Approximate values from a learned model for possibly hypothetical materials (not calculations):

[ML-PBEsol] ScPt3Al2 (space group P63/mmc), (0001) surface: surface energy γ = 1.75 J/m^2
[ML-r2SCAN+rVV10] MgAsTe3 (space group R-3): average electron effective mass = 0.47 m₀
[ML-r2SCAN+rVV10 with HSE06 band edges] Ti2CCl2/1L-Sb2Te3 (remark: this method failed a lab check): Schottky barrier height for electrons = 0.23 eV
[ML-r2SCAN+rVV10 with HSE06 band edges] Bi2TeS2 (space group R3m), N_S defect, in the growth that favours it most (remark: further charges may be stable): midgap formation energy = 2.93 eV
[ML-r2SCAN+rVV10] Zn3Te2Se2S2 (space group Fdd2): direction-averaged phonon thermal conductivity of the isotopically pure crystal at 300 K from the Boltzmann transport equation with r2SCAN = 1.79 W/mK
[ML-r2SCAN+rVV10] K8Ba7Nb8PoS32 (space group P1): formation energy per atom = -1.59 eV per atom
[ML-HSE06] AgGdSe2 (space group I41md), Ag_Gd defect (remark: further charges may be stable): (+1/0) defect level above the top of the valence band = 0.01 eV
[ML-r2SCAN+rVV10] Mo2TaPO11 (space group P1): formation energy per atom = -2.37 eV per atom
[ML-r2SCAN] Zn3Co on top of a-HfO2 (remark: a learned potential made the glass; this method failed a lab check): effective work function = 3.76 eV
[ML-r2SCAN+rVV10 with HSE06 band edges] film of hexagonal MoS2(0001) on rhombohedral RbLaO2(10-14): band offset VBM(MoS2) − VBM(RbLaO2) = -0.18 eV
[ML-r2SCAN] Zr3Nb(310) (space group Pm-3n): work function = 3.57 eV
[ML-r2SCAN+rVV10] Sb-S-Ge-Se glass (34 at.% S, 13 at.% Ge and 7 at.% Se, balance Sb) (remark: a learned potential made the glass): Young's modulus (Y) = 25.6 GPa
[ML-r2SCAN+rVV10] tetragonal Cr5B3(101) with a cubic Al(100) overlayer (remark: this method failed a lab check): interfacial work of separation = 4.07 J/m^2
[ML-HSE06] V3Ca2TlO10 (space group P21/m): formation energy per atom = -2.58 eV per atom
[ML-r2SCAN] Mn2Pt5Au (space group P4/mmm): Drude plasma frequency = 5.15 eV
[ML-r2SCAN+rVV10 with HSE06 band edges] CuAu(101) on a Li2O(111) (antifluorite type) substrate: Schottky barrier height for electrons = 5.21 eV
[ML-r2SCAN+rVV10] Pb2S3 (space group P-31m): shear modulus = 14.5 GPa
[an ML model of a dielectric-dependent hybrid with spin–orbit coupling] BaSn0.25Ti0.75O3/PbSnO3 heterojunction (substrate: BaSn0.25Ti0.75O3(001)) (remark: this method failed a lab check): band offset VBM(BaSn0.25Ti0.75O3) − VBM(PbSnO3) = -0.56 eV
[ML-r2SCAN+rVV10] AsO2F (space group P212121): shear modulus = 50 GPa
[ML-HSE06] Cu2SiF6 (space group Pnnm): predicted Eg = 3.47 eV
[ML-r2SCAN] Zr6MnZn6CuGe2Rh (space group Pm): Drude plasma frequency = 1.90 eV
[ML-HSE06] PtSiSb (space group Pbca), Se_Sb defect (remark: further charges may be stable): (+1/0) defect level above the top of the valence band = 0.33 eV
[ML-r2SCAN+rVV10] Pt3Sn(111) on a ReB2(11−20) (rhenium diboride type) substrate (remark: this method failed a lab check): interfacial work of separation = 4.16 J/m^2
[ML-r2SCAN+rVV10 with HSE06 band edges] R-3m Ba3V2O8(0001) on Fd-3m ZnGa2O4(111), fit 2: band offset VBM(Ba3V2O8) − VBM(ZnGa2O4) = -1.19 eV